Estimated by a model fitted to DFT

a film of monoclinic CuAl (001) on rock-salt KF (100) was studied in estimated r2SCAN+rVV10 (remark: this method failed a lab check: work of separation), where its work of separation (WoS) equals 0.6 J/m².
Within estimated r2SCAN+rVV10, a film of hexagonal Ru (0001) on monoclinic TaTe2 (20-1) is found to have a work of separation (WoS) of 1.9 J/m².
a film of C15 ScNi2 (110) on cubic Ca3SnO (110) was studied in estimated r2SCAN+rVV10 (remark: this method failed a lab check: work of separation), where its work of separation (WoS) equals 2.1 J/m².
I4/mcm V5Si3(100) on Pm-3n Cr3Si(100) was studied in estimated r2SCAN+rVV10, where its work of separation (WoS) equals 5.4 J/m².
a film of cubic HfRu (110) on cubic V3Sb (110) was studied in estimated r2SCAN+rVV10, where its work of separation (WoS) equals 4.5 J/m².
Pnna GeAsSe(001) on Fm-3m PbSe(100) was studied in estimated r2SCAN+rVV10, where its work of separation (WoS) equals 0.3 J/m².
Within estimated r2SCAN+rVV10, a film of MoSi2-type TaNi2 (112) on orthorhombic PdSi (011) is found to have a work of separation (WoS) of 4 J/m².
a film of hexagonal NbSi2 (10-11) on trigonal SrZn2P2 (0001) was studied in estimated r2SCAN+rVV10 (remark: this method failed a lab check: work of separation), where its work of separation (WoS) equals 1.5 J/m².
a film of orthorhombic Fe3C (110) on cubic Li3Sb (111) was studied in estimated r2SCAN+rVV10 (remark: this method failed a lab check: work of separation), where its work of separation (WoS) equals 1.5 J/m².
Within estimated r2SCAN+rVV10, a film of bcc W (110) on hexagonal ZrB2 (10-11) is found to have a work of separation (WoS) of 4.8 J/m².
a film of perovskite NdRhO3 (001) on cubic CaS (100) was studied in estimated r2SCAN+rVV10, where its work of separation (WoS) equals 1 J/m².
Within estimated r2SCAN+rVV10, a film of cubic Ni3Ge (100) on cubic Ca3SnO (100) (remark: this method failed a lab check: work of separation) is found to have a work of separation (WoS) of 1.5 J/m².
Within estimated r2SCAN+rVV10, a film of trigonal La2O2S (0001) on tetragonal LiOH (001) is found to have a work of separation (WoS) of 0.7 J/m².
Within estimated r2SCAN+rVV10, NiAl(110) on LiGaO2(100) (β-NaFeO2 structure) (remark: this method failed a lab check: a work of adhesion's change between two substrates) is found to have an interfacial cleavage energy of 1.9 J/m².
Within estimated r2SCAN+rVV10, a film of tetragonal W2B (211) on rock-salt ThP (100) is found to have a work of separation (WoS) of 3 J/m².
a film of hexagonal Tc (10-10) on tetragonal Mo5Ge3 (110) was studied in estimated r2SCAN+rVV10, where its work of separation (WoS) equals 4.4 J/m².